According to ML-r²SCAN, Cs2Te2 (Pbam) has an average LTC at 300 K excluding isotope scattering, from r2SCAN Boltzmann transport calculations of 0.46 W m⁻¹ K⁻¹.

At the ML-r²SCAN level, Gd2WO6 (No. 13) (at 300 K) shows an isotope-pure lattice thermal conductivity (LTC) of 4.5 W m⁻¹ K⁻¹.

At the ML-r²SCAN level, Cu2ZnGeMnS3 (P1) (temperature: 300) shows an average LTC at 300 K excluding isotope scattering, from r2SCAN Boltzmann transport calculations of 4.2 W m⁻¹ K⁻¹.

At the ML-r²SCAN level, MgClF (No. 129) (at 300 K) shows an isotope-pure lattice thermal conductivity (LTC) of 6.4 W m⁻¹ K⁻¹.

According to ML-r2SCAN+rVV10, Fr2LiPS4 (No. 70) (at 300 K) has an isotope-pure lattice thermal conductivity (LTC) of 0.56 W m⁻¹ K⁻¹.

According to ML-r²SCAN, Tl2WO5 (No. 12) (at 300 K) has an isotope-pure lattice thermal conductivity (LTC) of 0.60 W m⁻¹ K⁻¹.

At the ML-r2SCAN+rVV10 level, Sr2Zr6BCl17 (No. 87) (at 300 K) shows an isotope-pure lattice thermal conductivity (LTC) of 0.69 W m⁻¹ K⁻¹.

At the ML-r2SCAN+rVV10 level, Pb3MgSe4 (No. 166) (at 300 K) shows an isotope-pure lattice thermal conductivity (LTC) of 1.03 W m⁻¹ K⁻¹.

According to ML-r²SCAN, La2O3 (Cmc21) (temperature: 300) has an average LTC at 300 K excluding isotope scattering, from r2SCAN Boltzmann transport calculations of 2.74 W m⁻¹ K⁻¹.

According to ML-r²SCAN, Al4Ga2Te10Se5 (No. 146) (temperature: 300) has an average LTC at 300 K excluding isotope scattering, from r2SCAN Boltzmann transport calculations of 1.45 W m⁻¹ K⁻¹.

At the ML-r2SCAN+U level, GdFe3(BO3)4 (No. 154) (at 300 K) shows an isotope-pure lattice thermal conductivity (LTC) of 3.6 W m⁻¹ K⁻¹.

At the ML-r²SCAN level, Cs2MnW3O12 (No. 25) (at 300 K) shows an isotope-pure lattice thermal conductivity (LTC) of 2.78 W m⁻¹ K⁻¹.

According to ML-r²SCAN, ScZnAsO (No. 129) has an average LTC at 300 K excluding isotope scattering, from r2SCAN Boltzmann transport calculations of 4.4 W m⁻¹ K⁻¹.

According to ML-r²SCAN, CdZn4Se4S (No. 44) has an average LTC at 300 K excluding isotope scattering, from r2SCAN Boltzmann transport calculations of 10.0 W m⁻¹ K⁻¹.

At the ML-r2SCAN+U level, CuCoScO4 (No. 91) (at 300 K) shows an isotope-pure lattice thermal conductivity (LTC) of 8.9 W m⁻¹ K⁻¹.

According to ML-r²SCAN, BaNb2O6 (No. 162) (at 300 K) has an isotope-pure lattice thermal conductivity (LTC) of 2.68 W m⁻¹ K⁻¹.

According to ML-r2SCAN+U, Na2Fe3B2F16 (No. 2) (at 300 K) has an isotope-pure lattice thermal conductivity (LTC) of 1.09 W m⁻¹ K⁻¹.

At the ML-r2SCAN+rVV10 level, Be2SiTe4 (No. 121) (temperature: 300) shows an average LTC at 300 K excluding isotope scattering, from r2SCAN Boltzmann transport calculations of 12.9 W m⁻¹ K⁻¹.

According to ML-r²SCAN, Be2Sn2AsP3 (No. 2) has an average LTC at 300 K excluding isotope scattering, from r2SCAN Boltzmann transport calculations of 27.7 W m⁻¹ K⁻¹.

At the ML-r2SCAN+rVV10 level, Sr3Zn2Cd3S8 (No. 1) shows an average LTC at 300 K excluding isotope scattering, from r2SCAN Boltzmann transport calculations of 1.15 W m⁻¹ K⁻¹.

According to ML-r²SCAN, HfSnO4 (No. 65) (at 300 K) has an isotope-pure lattice thermal conductivity (LTC) of 35 W m⁻¹ K⁻¹.

According to ML-r²SCAN, Lu6MoO12 (No. 148) has an average LTC at 300 K excluding isotope scattering, from r2SCAN Boltzmann transport calculations of 3.14 W m⁻¹ K⁻¹.

At the ML-r2SCAN+rVV10 level, SSn2O3 (No. 62) (at 300 K) shows an isotope-pure lattice thermal conductivity (LTC) of 2.67 W m⁻¹ K⁻¹.

According to ML-r²SCAN, Zn2FeCr3S8 (No. 166) (at 300 K) has an isotope-pure lattice thermal conductivity (LTC) of 11.4 W m⁻¹ K⁻¹.

At the ML-r²SCAN level, Cu2CdGeSe2S2 (No. 42) (at 300 K) shows an isotope-pure lattice thermal conductivity (LTC) of 4.0 W m⁻¹ K⁻¹.

At the ML-r²SCAN level, SrGa2O4 (No. 40) (at 300 K) shows an isotope-pure lattice thermal conductivity (LTC) of 1.39 W m⁻¹ K⁻¹.

According to ML-r2SCAN+rVV10, Mg4CdHgO6 (C222) has an average LTC at 300 K excluding isotope scattering, from r2SCAN Boltzmann transport calculations of 7.1 W m⁻¹ K⁻¹.

At the ML-r2SCAN+U level, Fe(BiO4)F (No. 15) (at 300 K) shows an isotope-pure lattice thermal conductivity (LTC) of 3.4 W m⁻¹ K⁻¹.

According to ML-r2SCAN+rVV10, Hg2I3Cl (No. 25) has an average LTC at 300 K excluding isotope scattering, from r2SCAN Boltzmann transport calculations of 0.33 W m⁻¹ K⁻¹.

At the ML-r2SCAN+rVV10 level, Al4SnSiSb4 (No. 12) (temperature: 300) shows an average LTC at 300 K excluding isotope scattering, from r2SCAN Boltzmann transport calculations of 25.1 W m⁻¹ K⁻¹.

According to ML-r²SCAN, BaZnOSe (Cmcm) (at 300 K) has an isotope-pure lattice thermal conductivity (LTC) of 2.24 W m⁻¹ K⁻¹.

At the ML-r2SCAN+rVV10 level, NaPO2NH (No. 148) (temperature: 300) shows an average LTC at 300 K excluding isotope scattering, from r2SCAN Boltzmann transport calculations of 2.24 W m⁻¹ K⁻¹.